Estimated by a model fitted to DFT

The Be_i-N_i complex in wurtzite AlN was studied in ML-predicted HSE06, where its binding energy (attraction positive) for Be_i(+2) + N_i(-1) → Be_i–N_i(+1) equals 2.85 eV.